# Properties predicted by machine learning

Os₃Ba₂S₅ in P-4n2, (1 0 3) surface plane by ML-r2SCAN -> work function φ 3.84 eV
GaBaSbO in P6₃mc by ML-r2SCAN -> CBM effective mass 0.214 m_0
Hf₂₁Na₂K₄N₃₀ in Cm, (2 0 -1) surface plane by ML-r2SCAN -> ionisation energy 3.46 eV
CaMnSe₂ in R-3m by ML-r2SCAN and r2SCAN+rVV10 -> ε_∞ 6.47
cubic InP (110)/cubic ZnAl₂O₄ (110) interface by ML-r2SCAN+rVV10 with HSE06 band edges -> hole barrier from InP into ZnAl₂O₄ 2.63 eV
orthorhombic Ba₂ZnAs₂ (010)/cubic SrS (100) interface by ML-r2SCAN+rVV10 with HSE06 band edges -> hole barrier from Ba₂ZnAs₂ into SrS 2.03 eV
GeP₂Te₄ in R-3m, (0001) surface plane, from the bulk band edges by ML-r2SCAN+rVV10 -> ionisation energy 4.53 eV
V₂Ba₂O₇ in C2/m, substitutional W impurity at the vanadium site, growth conditions most conducive to defect formation by ML-r2SCAN with HSE06 band edges (remark: further charges may be stable) -> defect formation energy at mid-gap 0.40 eV